Surrogate-model predictions

ML-r2SCAN+rVV10 gives NbAu2(10-10) (P6/mmm) deposited on TaSi2(0001) (P6422) an ideal work of separation (W_sep) of 4.55 J/m^2.